Rough figures, taken from calculations and perturbed at random

{"formula": "wurtzite zinc oxide", "case": "(Na_Zn–Cu_Zn) defect complex", "xc": "approximate DFT-HSE06", "remark": "a level of Na_Zn may be missing", "E_bind (Cu_Zn• + Na_Zn′ -> (Cu_Zn-Na_Zn)×, > 0 is attractive) [eV]": 0.34}
{"formula": "diamond (carbon)", "case": "(S_C–P_C) defect complex", "xc": "approximate DFT-HSE06", "E_bind (neutral defects, > 0 is attractive) [eV]": 0.33}
{"formula": "Si2N2O", "sg": "Cmc21", "case": "B on Si's site next to a vacancy of O", "xc": "approximate DFT-HSE06", "E_bind (B_Si′ + V_O•• -> (B_Si-V_O)•, > 0 is attractive) [eV]": 3.7}
{"formula": "alpha-Al2O3", "sg": "R-3c", "case": "C on O's site next to Zn on Al's site", "xc": "approximate DFT-HSE06", "E_bind (C_O•• + Zn_Al′ -> (C_O-Zn_Al)•, > 0 is attractive) [eV]": 1.83}
{"formula": "diamond cubic silicon", "sg": "Fd3̄m, no. 227", "case": "(Niᵢ–As_Si) defect complex", "xc": "approximate DFT-HSE06", "remark": "As_Si–Ni_i(0) is lower with its parts further apart", "E_bind (neutral defects, > 0 is attractive) [eV]": 0.2}
{"formula": "monoclinic hafnia", "sg": "P2₁/c, no. 14", "case": "(Ta_Hf–In_Hf) defect complex", "xc": "approximate DFT-HSE06", "E_bind (In_Hf× + Ta_Hf• -> (In_Hf-Ta_Hf)•, > 0 is attractive) [eV]": 0.16}
{"formula": "bixbyite scandia", "case": "(Si_Sc–N_O) defect complex", "xc": "approximate DFT-HSE06", "(2+/3+) charge transition level above the VBM [eV]": 1.98}
{"formula": "alpha-quartz SiO2", "sg": "P3221", "case": "C on Si's site next to Mg on Si's site", "xc": "approximate DFT-HSE06", "remark": "C_Si–Mg_Si can rearrange into a lower defect; some electrons of C_Si(-2) may be the host's own; the host may rearrange around C_Si(-2)", "E_bind (Fermi level at the conduction band minimum, > 0 is attractive) [eV]": 0.69}